Approximate values: calculated results with some random noise added.

Approximate r²SCAN puts the migration barrier within the (0 0 1) plane for Co_i migration in bulk 2H-moly disulfide (+1 charge state, unpaired electrons: 2) at 0.2 eV.
Applied to tetragonal GeO2(100) covered by Sr2Nb5O9(001) (remark: this method failed a lab check: a barrier's change between two metals on one substrate), approximate r2SCAN+rVV10 with HSE06 band edges gives the Φ_Bn as 0.80 eV.
For the segregation energy from bulk AlN for O in place of N at the interface of AlN on GaN(0001) (0.71×10¹⁴ per cm²), the approximate r²SCAN value is about 0.01 eV.
In the approximate r2SCAN+rVV10 with HSE06 band edges description of In2Se3-tet/ZrS3 bilayer, the conduction band offset E_c(In2Se3-tet) − E_c(ZrS3) is about 0.48 eV.
For the Ir Σ3(111) grain boundary with F substituted at the loose site (2× supercell), the approximate r²SCAN average segregation energy per defect is -1.8 eV.
According to approximate r²SCAN, the solute-vacancy binding energy (positive when binding is favorable) for Vac_Rh-mediated Mn_Rh diffusion in elemental rhodium (Rh) equals 0.0 eV.
Using approximate r²SCAN, we find that the E_seg (from bulk Ge) for tellurium occupying the germanium site at the interface of GaAs grown on (001)-oriented germanium (areal density 0.78 × 10¹⁴ cm⁻²) is about -0.2 eV.
Modelling Mn substituting for Al or Ga at the AlN/GaN(0001) interface (areal density 2.85 × 10¹⁴ cm⁻²) (remark: a nearly equal site gives another shift) with approximate r²SCAN, one finds that the segregation energy from bulk GaN is about -0.1 eV.
Within approximate r2SCAN+rVV10, the unrelaxed separation energy per unit area for single-layer WSSe (S side down)/AuIn2(111) comes to about 0.13 J m-2.
